Estimates from a network trained on simulations for real and hypothetical materials (not calculations)

compound & symmetry & method & result \\
\hline
orthorhombic MgCrPd & Imma & ML-r²SCAN & sunlight absorbed by an opaque piece 38.7 % \\
La2Pt3Al5 & Ibam & ML-r²SCAN & reflectance (550 nm) 45.3 % \\